Zr3Mn21Cr2C7 in R3m, #160, (01-18) surface plane; an ML model of the study of adsorption in HSE06 (starting from r²SCAN's structures); E_ads of CO (HSE06): -2.39 eV
HgV2O6 in C2/m, #12, (10-1) surface plane; an ML model of the study of adsorption in HSE06+D4 (starting from r²SCAN's structures); adsorption energy E_ads of NH3 calculated using HSE06 with the D4 dispersion correction: -1.07 eV
OsCuAs2 in P6_3/mmc, #194, (10-14) surface plane; an ML model of the study of adsorption in HSE06+D4 (starting from r²SCAN's structures); hydrogen adsorption energy E_ads at the HSE06-D4 level: -0.61 eV
TcPd6Au in C2/m, (10-1) surface; ML-RPBE; ΔE_OH* (RPBE): -0.06 eV